Estimates, from a fitted model

For each compound: ML-estimated band gap [electron-volts]; ML-estimated volume per atom [Å³]; ML-estimated optical dielectric constant
Co0.3Mn0.7Cr2O4 (Fd-3m): 2.7, 10.6, 4.76
Ge0.9Si0.1C: 2.6, 12.0, 7.2
LaPSe4: 2.2, 28, 6.5
La0.2Nd0.8MnPO: 0.8, 17.2, 8.4
Ba3ErBS6 (R-3c): 2.8, 26, 4.99
Mo0.9Nb0.1S2: 1.6, 17.7, 12.9
In0.2Bi1.8Se3: 0.61, 28, 19.6
Mo2CF8 (Pbca): 2.6, 14.4, 2.62
K3Ti2I9: 1.4, 40, 4.11
Fe(NCO)2: 3.4, 13.0, 3.23
Eu5SiBr6O4: 2.3, 24, 3.54
Li2Ni0.95O8Ru0.05Sn3: 2.9, 10.8, 3.71
As0.5N0.5: 2.1, 15.1, 6.9
Si0.9Hg0.1: 0.73, 19.1, 15.1
YbCuSi4N7: 2.8, 10.9, 4.72
CsZn4Ga5O12: 3.5, 12.8, 3.29